Estimates for ideal, clean interfaces

estimated r2SCAN+rVV10 gives Cmcm Pd3S(001) on C2/m Nb6C5(110) a separation work of 3.31 J/m^2.

estimated r2SCAN+rVV10 predicts that I4/mcm Ba3SiO5(001) on Fd-3m La2Sn2O7(100) has a separation work of 2.4 J/m^2.

estimated r2SCAN+rVV10 predicts that the rhombohedral LaCuO3(11-20)/orthorhombic CaBr2(110) interface (remark: this method failed a lab check: work of separation) has a separation work of 0.74 J/m^2.

estimated r2SCAN+rVV10 predicts that the monoclinic Sr2B2O5(001)/tetragonal PdS(110) interface has a separation work of 0.44 J/m^2.

estimated r2SCAN+rVV10 gives the hexagonal ScTe(10-10)/tetragonal CuAu(110) interface a separation work of 1.08 J/m^2.

estimated r2SCAN+rVV10 predicts that the orthorhombic ZrPtGe(001)/cubic RbCl(100) interface (remark: this method failed a lab check: work of separation) has a separation work of 0.5 J/m^2.

estimated r2SCAN+rVV10 gives P4/mmm MnGa(001) on Pm-3m LaAlO3(100) (remark: this method failed a lab check: work of separation) a separation work of 2.25 J/m^2.

estimated r2SCAN+rVV10 predicts that the B2 HoMg(110)/tetragonal CuGaS2(103) interface (remark: this method failed a lab check: work of separation) has a separation work of 2.47 J/m^2.